Task: estimate the ML-r2SCAN, without spin-orbit coupling, over all directions result for C13H6CrO5 (P-1).
Answer: mean electron mass 9.2 electron masses

Task: estimate the ML-HSE06 + SOC result for V16Se15S (C222).
Answer: mean electron mass 4.4 electron masses

Q: What does ML-r2SCAN+rVV10 give for Ga3Se4 (P-1)?
A: The mean electron mass is 0.45 electron masses.

Task: estimate the ML-r2SCAN+rVV10 result for Cs4GeTe4 (P42/nmc).
Answer: mean electron mass 0.98 electron masses

Q: What does ML-r2SCAN+rVV10 give for Cd2SrCl6 (P-31m)?
A: The mean electron mass is 0.44 electron masses.

Q: What does ML-r2SCAN+U+rVV10 give for Fe3V3Th4O32 (P-1)?
A: The mean electron mass is 28 electron masses.

Q: What does ML-DFT (r2SCAN) give for C14H12BrNO (P21)?
A: The mean electron mass is 6.0 electron masses.

Q: What does ML-DFT (r2SCAN) give for Li2NaSF (P3m1)?
A: The mean electron mass is 0.44 electron masses.

Q: What does ML-r2SCAN+U+rVV10 give for Mn2Rb3FrI2Cl6 (P-3m1)?
A: The mean electron mass is 0.94 electron masses.

Q: What does ML-DFT (r2SCAN) give for In2Ag5NaGe2O10 (C2/m)?
A: The mean electron mass is 0.39 electron masses.

Q: What does ML-DFT (r2SCAN) give for LiGa2AgSeS3 (P4mm)?
A: The mean electron mass is 0.253 electron masses.

Q: What does ML-r2SCAN+rVV10 give for C22H24Cd2N10O12S2 (P-1)?
A: The mean electron mass is 10.9 electron masses.

Q: What does ML-r2SCAN+U give for CdCuO2 (C2/c)?
A: The mean electron mass is 1.15 electron masses.

Q: What does ML-r2SCAN+rVV10 give for Ge15H13SO (Cc)?
A: The mean electron mass is 0.97 electron masses.

Q: What does ML-r2SCAN+rVV10 give for Rb4SrMg3Br12 (Im-3m)?
A: The mean electron mass is 0.32 electron masses.

Q: What does ML-r2SCAN+rVV10 give for C9H9ClN4O (P-1)?
A: The mean electron mass is 6.2 electron masses.

Q: What does ML-r2SCAN+rVV10 give for Ba6N2Po3 (R-3c)?
A: The mean electron mass is 0.72 electron masses.

Task: estimate the ML-r2SCAN+U result for FeGaAs2O8 (C2).
Answer: mean electron mass 24.5 electron masses

Q: What does ML-r2SCAN+rVV10 give for CdCa2Se3 (Cc)?
A: The mean electron mass is 0.31 electron masses.

Q: What does ML-DFT (r2SCAN) give for TeSeO4 (Ima2)?
A: The mean electron mass is 1.12 electron masses.

Task: estimate the ML-DFT (r2SCAN) result for NaCaBe2B2O6F (P-31c).
Answer: mean electron mass 0.60 electron masses

Task: estimate the ML-DFT (r2SCAN) result for CdScSi3O9H (P-1).
Answer: mean electron mass 0.58 electron masses

Q: What does ML-DFT (r2SCAN) give for HgCsSb (Pbca)?
A: The mean electron mass is 0.37 electron masses.

Q: What does ML-r2SCAN+rVV10 give for Cs2AuI5 (I4mm)?
A: The mean electron mass is 0.61 electron masses.

Q: What does ML-DFT (r2SCAN) give for Rh2Ag5F12 (C2/m)?
A: The mean electron mass is 9.3 electron masses.

Q: What does ML-DFT (r2SCAN) give for BiY2NbO8 (Pmc21)?
A: The mean electron mass is 0.72 electron masses.

Q: What does ML-r2SCAN+U+rVV10 give for FeCuICl3 (P1)?
A: The mean electron mass is 15.6 electron masses.

Task: estimate the ML-r2SCAN+rVV10 result for C2H5N5 (P31).
Answer: mean electron mass 6.6 electron masses

Task: estimate the ML-r2SCAN+rVV10 result for Pb3H3N7O3 (F-43m).
Answer: mean electron mass 0.90 electron masses

Task: estimate the ML-r2SCAN+rVV10 result for RbMg2Cd2Sb3 (Pmmm).
Answer: mean electron mass 0.206 electron masses

Q: What does ML-DFT (r2SCAN) give for SnRb5As3 (P21/c)?
A: The mean electron mass is 0.235 electron masses.

Task: estimate the ML-DFT (r2SCAN) result for Cu2Na3I2Cl4 (P-1).
Answer: mean electron mass 8.2 electron masses